These calculated values have been blurred a little, so none is exact

With approximate HSE06, we obtain for Al on the Si site next to a vacant Si site in 3C-SiC (F-43m) (remark: Al_Si–v_Si(0) can rearrange into a lower defect; Al_Si–v_Si(-1) can rearrange into a lower defect; Al_Si–v_Si can rearrange into a lower defect) an energy of the 0/-1 transition below the conduction band bottom of 1.1 eV.

With approximate HSE06, we obtain for Ga on Al's site next to Hf on Al's site in theta-Al2O3 a pair binding energy for a Fermi level at mid-gap of 0.02 eV.

Calculations on a nitrogen atom occupying a silicon site next to selenium in place of one silicon atom in silicon with approximate HSE06 yield a E_B (neutral) of 2.84 eV.

Calculations on Y occupying one Al site and a single Ca atom replacing Al side by side in wurtzite AlN (P63mc) with approximate HSE06 yield a thermodynamic charge transition level (+1/0) from the valence band of 0.88 eV.

With approximate HSE06, we obtain for a nearest-neighbor pair of an extra, interstitial H atom and an Al_Hf substitution in monoclinic HfO2 a binding energy (positive if they attract) (Al_Hf(-1) + H_i(-1) → Al_Hf–H_i(-2)) of 0.31 eV.